Approximate values from a learned model for real and hypothetical materials (not first-principles results):

| Crystal | Symmetry | Case | Functional | Result |
|---|---|---|---|---|
| Rb4LiBr5 | I4 | - | ML-r2SCAN+rVV10 shifted to the HSE06 gap | direct optical absorption onset E_onset at 10 μm⁻¹ 6.22 eV |
| Y2ScGaS6 | R3 | evaluated at temperature T = 300 K | ML-r2SCAN meta-GGA | CV/V 1.71 MJ/(m³ K) |